crystal; functional; remark; formation energy relative to the pure elements [eV/atom]
amorphous La–C (86 at.% La and 14 at.% C, density 2.475 g/cm³); ML-r2SCAN+rVV10; a learned potential made the glass; 0.07
amorphous Nb–Si–Te (23 at.% Nb, 34 at.% Si and 43 at.% Te); ML-r2SCAN+rVV10; a learned potential made the glass; -0.14
amorphous Y-La-O-N (cation ratio Y:La = 52:48, N/(N+O) = 0.28); ML-r2SCAN+rVV10; a learned potential made the glass; -3.03
amorphous Zr–As–Te (19 at.% Zr, 9 at.% As and 72 at.% Te); ML-r2SCAN+rVV10; a learned potential made the glass; -0.24
amorphous W-Mg-O-N (cation ratio W:Mg = 71:29, N/(N+O) = 0.87); ML-r2SCAN+rVV10; a learned potential made the glass; -0.97
amorphous TiNbTaOx (Ti:Nb:Ta = 67:17:16); ML-r2SCAN+rVV10; a learned potential made the glass; -3.17
amorphous Ag–Ge–Te–S (9 at.% Ag, 31 at.% Ge, 44 at.% Te and 16 at.% S); ML-r2SCAN+rVV10; a learned potential made the glass; -0.01
amorphous Si-O-N (N/(N+O) = 0.94); ML-r2SCAN+rVV10; a learned potential made the glass; -1.16
amorphous TaLaHfOx (Ta:La:Hf = 49:28:23); ML-r2SCAN+rVV10; a learned potential made the glass; -3.43
amorphous La39Nb24Si24Zr13 oxide; ML-r2SCAN+rVV10; a learned potential made the glass; -3.37
amorphous Al40Y38Si22 oxynitride with 29% N; ML-r2SCAN+rVV10; a learned potential made the glass; -2.83
amorphous Ge–Te–Se (25 at.% Ge, 14 at.% Te and 61 at.% Se); ML-r2SCAN+rVV10; a learned potential made the glass; -0.13